| compound | symmetry | method | remark | result |
|---|---|---|---|---|
| MgCo2Si4O10F2 | C2/m | ML-DFT-r2SCAN | - | formation energy -2.7 eV per atom |
| amorphous HfSiO4 covered by Mn | - | ML-DFT-r2SCAN | a learned potential made the glass; this method failed a lab check | effective work function 4.4 eV |